Machine-learning estimates, not calculations

I-4 Ti3Ge(110) on Pnma HfSi(001)
functional: ML-r2SCAN+rVV10
work of separation: 3 J/m²

boron nitride (110) [F-43m] with a hafnium oxide (110) [Fm-3m] overlayer
functional: ML-r2SCAN+rVV10
work of separation: 2.5 J/m²

cadmium diarsenide (100) [I4_122] with a nickel nitride (0001) [P6_322] overlayer
functional: ML-r2SCAN+rVV10
remark: this method failed a lab check: work of separation
work of separation: 2.4 J/m²

indium phosphide (100) [F-43m] with a platinum silicide (100) [Pnma] overlayer
functional: ML-r2SCAN+rVV10
remark: this method failed a lab check: work of separation
work of separation: 2 J/m²

Y2BiO2(001) [I4/mmm] with a scandium monosulfide (100) [Fm-3m] overlayer
functional: ML-r2SCAN+rVV10
work of separation: 1.5 J/m²

ErAuSn(110) [F-43m] with a LaPb3(100) [Pm-3m] overlayer
functional: ML-r2SCAN+rVV10
remark: this method failed a lab check: work of separation
work of separation: 1.7 J/m²

Fm-3m Co2MnGa(110) on P6/mmm YB2(10-11)
functional: ML-r2SCAN+rVV10
work of separation: 3.2 J/m²

BaPdS2(110) [Cmcm] with a potassium selenide (111) [Fm-3m] overlayer
functional: ML-r2SCAN+rVV10
work of separation: 0.5 J/m²

Fd-3m ZnAl2O4(110) on P-43m Cu3TaSe4(110)
functional: ML-r2SCAN+rVV10
work of separation: 1.2 J/m²

terbium vanadate (110) [I4_1/amd] with an indium(001) [I4/mmm] overlayer
functional: ML-r2SCAN+rVV10
remark: this method failed a lab check: work of separation
work of separation: 0.6 J/m²

lanthanum aluminate (10-14) [R-3c] with a tungsten(110) [Im-3m] overlayer
functional: ML-r2SCAN+rVV10
remark: this method failed a lab check: work of separation
work of separation: 1.9 J/m²

ditantalum boride (001) [I4/mcm] with a CuAu3(100) [Pm-3m] overlayer
functional: ML-r2SCAN+rVV10
work of separation: 4.6 J/m²

Pt2Ge(10-11) [P-62m] with a ThRh3(110) [Pm-3m] overlayer
functional: ML-r2SCAN+rVV10
work of separation: 3.8 J/m²

C2/m CuAl(11-2) on Fm-3m Co(100)
functional: ML-r2SCAN+rVV10
work of separation: 3.7 J/m²

HgCdO2(11-1) [C2/m] with a silicon carbide (110) [F-43m] overlayer
functional: ML-r2SCAN+rVV10
work of separation: 2.6 J/m²

lanthanum fluoride selenide (0001) [P6_3/mmc] with a xenon(100) [Fm-3m] overlayer
functional: ML-r2SCAN+rVV10
work of separation: 0.3 J/m²